# Neural-network predictions for known or invented materials (not simulated directly)

Tl in Rh at 550 K
functional: ML-r2SCAN
segregation free energy at grain boundaries (ΔF_seg): -0.82 eV

interface between crystalline Ti3Ir and ZrO2, with 7 interfacial O atoms per nm²
functional: ML-r2SCAN
remark: a learned potential made the glass
ideal work of separation with unrelaxed surfaces: 4.23 J m⁻²

Zn12TiH13 [R3, No. 146]
functional: ML-HSE06
estimated band gap: 0.29 eV

(011) Hf3NbC4 surface [Cmmm, No. 65]
functional: ML-r2SCAN
WF: 3.47 eV